* HfSn2O6 (space group C2), (22-1) surface: ML-r2SCAN ionization potential 7.3 eV
* Mg₄Ag₂GaAl (space group I-4m2, #119): ML-r2SCAN Drude plasma energy ħΩ_p 6.8 eV